{"formula": "amorphous Hf–Al–La–O–N (17.4 at.% Hf, 10.6 at.% Al, 9.8 at.% La, 55.3 at.% O and 6.8 at.% N)", "xc": "ML-r2SCAN meta-GGA", "remark": "a learned potential made the glass", "static relative permittivity ε_r": 19}
{"formula": "amorphous Te70Zr30 oxide", "xc": "ML-r2SCAN meta-GGA", "remark": "a learned potential made the glass", "static relative permittivity ε_r": 19}
{"formula": "I41/amd LuVO4(100) on P-3m1 BaMg2As2(0001)", "xc": "ML-r²SCAN+rVV10", "remark": "this method failed a lab check", "interfacial work of separation [J/m²]": 0.8}
{"formula": "Mg2SbF", "sg": "#141", "case": "Sb_i", "xc": "ML-r²SCAN with HSE06 band edges", "remark": "further charges may be stable", "donor level (0/+1) above E_v [eV]": 0.8}
{"formula": "amorphous Hf62Lu21Si17 oxide", "xc": "ML-r²SCAN with HSE06's shift", "remark": "a learned potential made the glass; this method failed a lab check", "predicted Tauc gap [eV]": 5.7}
{"formula": "Ta5Sb4/AlP(110) Schottky contact", "xc": "ML-r2SCAN meta-GGA", "interfacial energy γ [J/m²]": 1.2}
{"formula": "Ti3O4", "sg": "#139", "xc": "ML-r2SCAN meta-GGA", "predicted E_gap [eV]": 0.0}
{"formula": "BaRaV4Ru2O16", "sg": "P-1", "xc": "ML-HSE06 hybrid DFT", "ε_inf": 4.6}